Machine-learning estimates, not calculations

| Compound | Theory | Remark | Result |
|---|---|---|---|
| Ga (010) coating on α-MoB-type WB (110) | surrogate r²SCAN+rVV10 | this method has passed no lab check, and failed one on pairs that react | separation work 2.37 J m⁻² |
| Rh (111) coating on rock salt-type KBr (110) | surrogate r²SCAN+rVV10 | this method failed a lab check: a work of adhesion's change between two substrates | separation work 0.58 J m⁻² |
| Pb (001) coating on anti-rutile-type Ti2N (110) | surrogate r²SCAN+rVV10 | this method has passed no lab check, and failed one on pairs that react | separation work 2.15 J m⁻² |
| Pm-3m HoHg(111) on F-43m CdTe(111)A | surrogate r²SCAN+rVV10 | this method failed a lab check: work of separation | ideal work of separation (W_sep) 1.77 J m⁻² |
| YB12 (110) on a cubic GaN (110) substrate | surrogate r²SCAN+rVV10 | this method failed a lab check: work of separation | ideal work of separation (W_sep) 3.41 J m⁻² |
| WN (0001) on a GaPO4 (10-10) substrate | surrogate r²SCAN+rVV10 | this method failed a lab check: work of separation | ideal work of separation (W_sep) 1.86 J m⁻² |
| Co2MnSi (111) on a CrB4 (100) substrate | surrogate r²SCAN+rVV10 | - | ideal work of separation (W_sep) 5.01 J m⁻² |
| Lu (10-11) on an YOF (0001) substrate | surrogate r²SCAN+rVV10 | this method failed a lab check: work of separation | ideal work of separation (W_sep) 1.18 J m⁻² |
| K3Sb (0001) on a KCl (100) substrate | surrogate r²SCAN+rVV10 | - | ideal work of separation (W_sep) 0.2 J m⁻² |
| P4/mbm YB4(001) on Im-3m Nb(100) | surrogate r²SCAN+rVV10 | - | ideal work of separation (W_sep) 5.03 J m⁻² |
| Fm-3m Ni(110) on P-3m1 Zr5Te6(10-11) | surrogate r²SCAN+rVV10 | - | ideal work of separation (W_sep) 2.38 J m⁻² |
| P63/mmc Cd(0001) on Fd-3m TiW(100) [bcc (100)] | surrogate r²SCAN+rVV10 | - | ideal work of separation (W_sep) 2.28 J m⁻² |
| Rb2CaH4 (001) on a ScAlN2 (010) [wurtzite (10-10)] substrate | surrogate r²SCAN+rVV10 | - | ideal work of separation (W_sep) 0.7 J m⁻² |
| CdP2 (010) on a RhF3 (01-12) substrate | surrogate r²SCAN+rVV10 | - | ideal work of separation (W_sep) 1.3 J m⁻² |
| P63/mcm Hf5Si3(10-10) on Fd-3m HfW2(100) | surrogate r²SCAN+rVV10 | - | ideal work of separation (W_sep) 4.66 J m⁻² |
| ZrRh3 (110) on a Pt3Si (11-1) substrate | surrogate r²SCAN+rVV10 | - | ideal work of separation (W_sep) 4.01 J m⁻² |
| HfSi (001) on an Ir3Si (101) substrate | surrogate r²SCAN+rVV10 | - | ideal work of separation (W_sep) 3.95 J m⁻² |
| GdGaO3 (001) on a LaTaO4 (100) substrate | surrogate r²SCAN+rVV10 | - | ideal work of separation (W_sep) 1.83 J m⁻² |
| V2C (010) on a Ti3InN (111) substrate | surrogate r²SCAN+rVV10 | - | ideal work of separation (W_sep) 4.44 J m⁻² |
| C2/m TaAs2(10-1) on Fm-3m Al(100) | surrogate r²SCAN+rVV10 | - | ideal work of separation (W_sep) 1.48 J m⁻² |
| LaMg3 (110) on a Ba2TiO4 (10-1) substrate | surrogate r²SCAN+rVV10 | this method failed a lab check: work of separation | ideal work of separation (W_sep) 1.3 J m⁻² |
| NbPd3 (101) on a MgPd (111) substrate | surrogate r²SCAN+rVV10 | - | ideal work of separation (W_sep) 3.67 J m⁻² |
| P212121 BaSiO3(001) on C2/m Ga2O3(100) | surrogate r²SCAN+rVV10 | - | ideal work of separation (W_sep) 1.1 J m⁻² |
| Hf3Al3C5 (0001) on a hexagonal BN (0001) substrate | surrogate r²SCAN+rVV10 | this method failed a lab check: work of separation | ideal work of separation (W_sep) 0.42 J m⁻² |